Read every value below as a machine-learned estimate of what the stated method would give, not as a calculation or measurement. Some random noise has been added.

For reference, the ML-predicted r2SCAN+rVV10 interfacial work of separation for Co(0001) on PdCoO2(01-12) (delafossite type) with 0.54 ML of Cl where the two meet (remark: this method has passed no lab check, and failed one on pairs that react) is about 0.7 J/m2.
Using ML-predicted r2SCAN+rVV10, we find that the relaxed work of separation (impurity left on the energetically preferred surface) for HfC(001) (rock salt type) coated with W(110), with C at 3/4 monolayer coverage at the boundary (remark: this method has passed no lab check, and failed one on pairs that react) is 3.18 J/m2.
For Al(001) on Mo2C(110) (ζ-Fe2N type) with Si at a dose of 4.2e14 cm^-2 between them (remark: not checked against measurements), the work of separation (relaxed separated slabs minus the joined interface, per unit area, with the impurity on its preferred side) at the ML-predicted r2SCAN meta-GGA level of theory is 2.5 J/m2.
The relaxed adhesion energy (work per area to split the interface, minimized over which surface keeps the impurity) obtained with ML-predicted r2SCAN+rVV10 for Cd(0001) deposited over 1.1e15 atoms/cm² of F on B-terminated ScB2(11-21) (aluminium diboride type) (remark: this method has passed no lab check, and failed one on pairs that react) is about 0.5 J/m2.
For a layer of Ir(001) on a substrate of Bi2O3(010) (bismite type) with Cl at an areal density of 7.5 nm^-2 sandwiched between them (remark: this method failed a lab check: a work of adhesion's change between two substrates), we find the ML-predicted r2SCAN+rVV10 relaxed work of separation to be about 0.5 J/m2.
Question: For the Pd(111)-on-Ti-terminated TiB2(0001) (aluminium diboride type) interface carrying a sheet density of 1.3e15 S atoms per cm² (remark: not checked against measurements), what is the relaxed adhesion energy (work per area to split the interface, minimized over which surface keeps the impurity) in ML-predicted r2SCAN meta-GGA? Answer: 1.34 J/m2.
